# Machine-learning estimates

monoclinic BaTlPb3F9 (space group P2_1, No. 4); ML-r2SCAN+U shifted to the HSE06 gap; onset of direct absorption at 10 per μm 5.46 eV
triclinic C7H6ClAsO4S (space group P-1, No. 2); ML-r2SCAN+rVV10 shifted to the HSE06 gap; onset of direct absorption at 10 per μm 4.20 eV
orthorhombic RaMnO(BO3) (space group Pnma, No. 62); ML-r2SCAN+U shifted to the HSE06 gap; onset of direct absorption at 10 per μm 4.32 eV
Zn3O2S (space group P42/mnm); ML-r2SCAN+rVV10 shifted to the HSE06 gap; onset of direct absorption at 10 per μm 3.75 eV
monoclinic Cs3MgHg2Mo2Cl13 (space group C2/c, No. 15); ML-r2SCAN+U+rVV10 shifted to the HSE06 gap; onset of direct absorption at 10 per μm 3.30 eV
rhombohedral Ac6IrO12 (space group R-3, No. 148); ML-r2SCAN shifted to the HSE06 gap; onset of direct absorption at 10 per μm 2.51 eV
C2O2Cl2 (space group Pbca); ML-r2SCAN+rVV10 shifted to the HSE06 gap; onset of direct absorption at 10 per μm 4.81 eV
CaK2CoO2 (space group I4/mmm); ML-r2SCAN shifted to the HSE06 gap; onset of direct absorption at 10 per μm 2.99 eV
orthorhombic YInTe3 (space group Cmc2_1, No. 36); ML-r2SCAN shifted to the HSE06 gap; onset of direct absorption at 10 per μm 2.24 eV
monoclinic C16H6Cu2N16 (space group P2_1/c, No. 14); ML-r2SCAN+rVV10 shifted to the HSE06 gap; onset of direct absorption at 10 per μm 3.51 eV
monoclinic SrCaSi (space group Pm, No. 6); ML-r2SCAN shifted to the HSE06 gap; onset of direct absorption at 10 per μm 1.60 eV
Ca3V2H4Si2O8 (space group I-42d); ML-r2SCAN shifted to the HSE06 gap; onset of direct absorption at 10 per μm 4.58 eV